Estimates, from a fitted model

For each compound: ML-estimated C44 [GPa]; ML-estimated formation enthalpy [eV/atom]; ML-estimated incompressibility [gigapascals]; ML-estimated modulus of elasticity [gigapascals]
cadmium silicide Cd2Si, 33.2 0.02 63 83
Y4Ag3C2I3Br4, 8.2 -1.18 31.0 36.9
Cs2Tm2Ti2N2O13, 29.3 -2.44 69 91
chromium silver fluoride CrAgF4, 18.2 -2.38 64 61
Co0.6808Zn0.0592Fe0.18Ca0.08Al1.99O4, 136 -2.95 215 259
SrSbNO2 (I4/mcm, #140), 39.1 -1.69 66 94
HoNi2B2N, 74 -0.78 205 234
Ti0.96V0.04 intermetallic, 48.6 -0.01 103 112